Properties predicted by machine learning for real and hypothetical materials (not calculations)

Task: estimate the ML-r2SCAN with HSE06 band edges result for H_O in orthorhombic Lu2ZrO5 (Cmcm) (remark: further charges may be stable).
Answer: transition level above valence band (+1/0) 4.6 eV

Task: estimate the ML-r2SCAN+rVV10 with HSE06 band edges result for Y_Cu in orthorhombic Cu2AuPS4 (Aem2) (remark: further charges may be stable).
Answer: transition level above valence band (+1/0) 1.1 eV

Task: estimate the ML-HSE06 hybrid DFT result for La_Ba in tetragonal BaMo4O8(PO4)2 (I-42m) (remark: further charges may be stable).
Answer: transition level above valence band (+1/0) 2.0 eV

Q: What does ML-r2SCAN with HSE06 band edges give for Pt on Ti's site in La2TiPtO6 (P21/c) (remark: further charges may be stable)?
A: The transition level above valence band (+1/0) is 0.7 eV.

Task: estimate the ML-r2SCAN+rVV10 with HSE06 band edges result for Si_Al in monoclinic Sr2AlGeP (P21/m) (remark: further charges may be stable).
Answer: transition level above valence band (+1/0) 0.6 eV

Q: What does ML-HSE06 hybrid DFT give for Vac_O in trigonal BaGeWO6 (P312) (remark: further charges may be stable)?
A: The transition level above valence band (+1/0) is 3.4 eV.

Q: What does ML-r2SCAN with HSE06 band edges give for Pm on Ca's site in CaCoVO5 (P21/c) (remark: further charges may be stable; 4f levels left out)?
A: The transition level above valence band (+1/0) is 2.5 eV.

Q: What does ML-r2SCAN with HSE06 band edges give for interstitial Nb in ScNbO4 (C2/c) (remark: further charges may be stable)?
A: The transition level above valence band (+1/0) is 3.9 eV.

Task: estimate the ML-HSE06 hybrid DFT result for Rb on Ta's site in Rb2TaNbO6 (R3) (remark: further charges may be stable).
Answer: transition level above valence band (+1/0) 1.4 eV

Q: What does ML-HSE06 hybrid DFT give for K_Mg in orthorhombic K2Mg3SiP4 (Ibam) (remark: further charges may be stable)?
A: The transition level above valence band (+1/0) is 0.3 eV.

Q: What does ML-HSE06 hybrid DFT give for F_O in Ruddlesden–Popper Ba3Zr2O7 (remark: further charges may be stable)?
A: The transition level above valence band (+1/0) is 4.7 eV.

Q: What does ML-DD-RSH-CAM give for Vac_P in monoclinic Cd4AsP3 (P21) (remark: further charges may be stable)?
A: The transition level above valence band (+1/0) is 0.8 eV.

Task: estimate the ML-HSE06 hybrid DFT result for Cr_Zn in triclinic RbZn2(HPO4)(PO4) (P-1) (remark: further charges may be stable).
Answer: transition level above valence band (+1/0) 3.2 eV

Q: What does ML-HSE06 hybrid DFT give for Se_P in rhombohedral CdAl4P4Se (R3m) (remark: further charges may be stable)?
A: The transition level above valence band (+1/0) is 2.3 eV.

Task: estimate the ML-r2SCAN+rVV10 with HSE06 band edges result for Ce on Cd's site in CdTe (P6422) (remark: further charges may be stable).
Answer: transition level above valence band (+1/0) 0.9 eV

Task: estimate the ML-HSE06 hybrid DFT result for Al_Cs in trigonal CsAlW2O8 (P-3m1) (remark: further charges may be stable).
Answer: transition level above valence band (+1/0) 4.3 eV

Q: What does ML-HSE06 hybrid DFT give for H_i in trigonal CdZn7O8 (P3m1) (remark: further charges may be stable)?
A: The transition level above valence band (+1/0) is 2.1 eV.

Q: What does ML-r2SCAN with HSE06 band edges give for H_i in tetragonal GeO2 (P42/mnm) (remark: further charges may be stable)?
A: The transition level above valence band (+1/0) is 3.7 eV.

Q: What does ML-HSE06 hybrid DFT give for Nb_Hf in tetragonal Hf3GeO8 (I-42m) (remark: further charges may be stable)?
A: The transition level above valence band (+1/0) is 3.7 eV.

Q: What does ML-HSE06 hybrid DFT give for O_Cl in orthorhombic Be2Te7Cl6 (Pnnm) (remark: further charges may be stable)?
A: The transition level above valence band (+1/0) is 0.3 eV.

Q: What does ML-HSE06 hybrid DFT give for Se_Br in CsNiCl3-type CsCdBr3 (remark: further charges may be stable)?
A: The transition level above valence band (+1/0) is 1.4 eV.

Task: estimate the ML-r2SCAN with HSE06 band edges result for Mn_Bi in rooseveltite (BiAsO4) (remark: further charges may be stable).
Answer: transition level above valence band (+1/0) 1.2 eV

Task: estimate the ML-HSE06 hybrid DFT result for Hf_Te in trigonal YCuTe2 (P3m1) (remark: further charges may be stable).
Answer: transition level above valence band (+1/0) 0.3 eV

Task: estimate the ML-HSE06 hybrid DFT result for Al_Cd in tetragonal Cd2SnGeSb4 (I-4) (remark: further charges may be stable).
Answer: transition level above valence band (+1/0) 0.3 eV

Task: estimate the ML-HSE06 hybrid DFT result for Vac_O in orthorhombic InAsO4 (Pnma) (remark: further charges may be stable).
Answer: transition level above valence band (+1/0) 1.6 eV

Q: What does ML-HSE06 hybrid DFT give for Sn_Zn in orthorhombic ZnSn2S5 (Cmcm) (remark: further charges may be stable)?
A: The transition level above valence band (+1/0) is 1.2 eV.

Task: estimate the ML-HSE06 hybrid DFT result for K_H in monoclinic Ba2HOI (C2/m) (remark: further charges may be stable).
Answer: transition level above valence band (+1/0) 1.5 eV

Q: What does ML-r2SCAN meta-GGA give for a substitutional vanadium impurity at the Mg site in rock-salt MgO (remark: further charges may be stable)?
A: The transition level above valence band (+1/0) is 4.2 eV.

Task: estimate the ML-DD-RSH-CAM result for N_O in monoclinic CaO2 (P21/m) (remark: further charges may be stable).
Answer: transition level above valence band (+1/0) 2.7 eV

Q: What does ML-r2SCAN+rVV10 with HSE06 band edges give for interstitial H in BiInSe3 (R3m) (remark: further charges may be stable)?
A: The transition level above valence band (+1/0) is 1.2 eV.

Task: estimate the ML-HSE06 hybrid DFT result for Mo_Pb in monoclinic TlPbTa2O5F3 (P21/c) (remark: further charges may be stable).
Answer: transition level above valence band (+1/0) 2.8 eV

Q: What does ML-r2SCAN with HSE06 band edges give for Vac_N in orthorhombic La(N3)2 (Fddd) (remark: further charges may be stable)?
A: The transition level above valence band (+1/0) is 2.9 eV.